Machine-learning estimates, not calculations

zinc blende GaSb, migration of the P interstitial, 1+ charge state by ML-r2SCAN -> migration barrier 0.6 eV
4H-SiC, Clᵢ-C_Si pair by surrogate HSE06 (remark: shallow levels aren't counted) -> (+1/−1) level relative to the valence band maximum 2.7 eV
2H-WSe₂, Re_W-Ca_W pair by ML-estimated HSE06 -> pair binding energy for (Ca_W–Re_W)′′′ from Ca_W′′′ + Re_W× (positive if bound) 0.71 eV
c-Si, Crᵢ-N_Si pair by ML-estimated HSE06 -> pair binding energy for (N_Si–Crᵢ)• from N_Si× + Crᵢ• (positive if bound) 1.19 eV
HfZrO₄ in Pc, P_Zr-Mg_Hf pair, alloy in an ordered configuration by estimated HSE06 -> pair binding energy for (Mg_Hf–P_Zr)′ from Mg_Hf′′ + P_Zr• (positive if bound) 0.73 eV
β-Ga₂O₃, migration of the As_Ga–Vac_Ga pair, 1- charge state by surrogate HSE06 -> migration barrier 3.24 eV
rhombohedral perovskite LaAlO₃, Crᵢ-Si_La pair by estimated HSE06 -> pair binding energy for n-type limit, E_F = E_c (positive if bound) 0.9 eV
low quartz (SiO₂), Ba_Si-B_Si pair by ML-HSE06 -> pair binding energy for (B_Si–Ba_Si)′′ from B_Si′ + Ba_Si′ (positive if bound) 0.8 eV